These calculated values have been blurred a little, so none is exact

## HfO2 in Pca21, Ta-on-Hf substitution next to substitutional Sr on the Hf site
approximate HSE06 results
remark: some electrons of Sr_Hf–Ta_Hf(-5) may be the host's own; Sr_Hf–Ta_Hf(-5) may not be converged; some electrons of Ta_Hf(-3) may be the host's own
binding energy (positive if they attract) (Sr_Hf(-2) + Ta_Hf(-3) → Sr_Hf–Ta_Hf(-5)): -0.63 eV

## zircon, ZrSiO4, F on O's site next to Y on Zr's site
approximate HSE06 results
remark: the host may rearrange around F_O–Y_Zr(-2); the host may rearrange around F_O(-1)
binding energy (positive if they attract) (F_O(-1) + Y_Zr(-1) → F_O–Y_Zr(-2)): 0.25 eV

## α-Al2O3 in R-3c, La_Al-Si_Al complex
approximate HSE06 results
binding energy associated with La_Al(0) + Si_Al(-1) → La_Al–Si_Al(-1): 0.07 eV

## C in Fd-3m, As in place of one C atom paired with O replacing a C atom
approximate HSE06 results
pair binding energy at total charge +2: 0.04 eV

## zinc-blende GaAs in F-43m, complex of B at a site normally held by Ga and N occupying one As site at nearest-neighbour separation
approximate HSE06 results
charge-neutral pair binding energy: -0.88 eV

## wurtzite AlN in P63mc, nearest-neighbor pair of Y on the Al site and Be in place of one Al atom
approximate HSE06 results
binding energy in the neutral charge state: 0.35 eV

## periclase (MgO), vacant Mg site and the H_i defect side by side
approximate HSE06 results
stabilization energy of the pair in v_Mg(-2) + H_i(+1) → v_Mg–H_i(-1): 2.54 eV

## monoclinic ZrO2, substitutional La on the Zr sublattice next to N in place of one O atom
approximate HSE06 results
remark: the host may rearrange around La_Zr–N_O(+6); La_Zr–N_O(+6) may not be converged; the host may rearrange around La_Zr(+2)
binding energy at E_F = the host's own trapped hole's level: 1.21 eV

## Hf0.5Zr0.5O2 in hafnia's polar orthorhombic form, with Hf and Zr in alternate (001) planes, nearest-neighbour configuration of the C_O substitutional defect and Al occupying one Zr site
approximate HSE06 results
neutral binding energy: 2.95 eV

## wurtzite GaN in P63mc, As substituting for N paired with substitutional As on the N sublattice
approximate HSE06 results
energy released by the reaction As_N(+1) + As_N(+1) → As_N–As_N(+2): 1.94 eV

## ZB InP, cadmium at an indium site next to substitutional cadmium on the indium sublattice
approximate HSE06 results
energy gain upon Cd_In(-1) + Cd_In(-1) + h⁺ → Cd_In–Cd_In(-1): 0.24 eV

## wurtzite ZnO, complex of an Al_Zn substitution and a vacant O site
approximate HSE06 results
energy gain upon Al_Zn(+1) + v_O(+2) → Al_Zn–v_O(+3): -0.89 eV

## β-Ga2O3 in C2/m, N-on-O substitution as a nearest neighbour of substitutional Al on the Ga site
approximate HSE06 results
binding energy for all-neutral constituents: 0.19 eV

## hexagonal La2O3 in P-3m1, Si_La-Si_La pair
approximate HSE06 results
remark: the host may rearrange around Si_La–Si_La(-2)
binding energy when E_F lies at the conduction band's bottom: 1.68 eV

## molybdenite (MoS2) in P63/mmc, nearest-neighbor pair of a H_i interstitial and a molybdenum vacancy
approximate HSE06 results
neutral complex dissociation energy: 2.32 eV

## 4H-SiC, Mg on Si's site next to Mg on Si's site
approximate HSE06 results
remark: Mg_Si–Mg_Si can rearrange into a lower defect
complex binding energy for total charge -2: -0.49 eV

## bixbyite In2O3, C_O substitutional defect in the first coordination shell of Si on the In sublattice
approximate HSE06 results
remark: C_O–Si_In(+3) has rearranged away from the named sites
pair binding energy (C_O(+2) + Si_In(+1) → C_O–Si_In(+3)): 0.87 eV

## anatase (TiO2), nearest-neighbor pair of a hydrogen atom at an interstitial site and an yttrium atom occupying a titanium site
approximate HSE06 results
charge-conserving binding energy for Y_Ti(0) + H_i(+1) → Y_Ti–H_i(+1): 0.28 eV

## rhombohedral LaAlO3, nearest-neighbor pair of Mg replacing an Al atom and substitutional Mg on the Al sublattice
approximate HSE06 results
remark: the host may rearrange around Mg_Al–Mg_Al(+2)
binding energy of the pair in charge state +2: 0.44 eV

## silicon, Mn_i interstitial beside Ga at a Si site
approximate HSE06 results
binding energy (Fermi level at the valence band's top): 1.11 eV

## litharge-type SnO, Sn vacancy and a vacancy on the Sn sublattice on neighbouring sites
approximate HSE06 results
remark: the host may rearrange around v_Sn–v_Sn(-2)
binding energy with the Fermi level at the valence band's top: -0.1 eV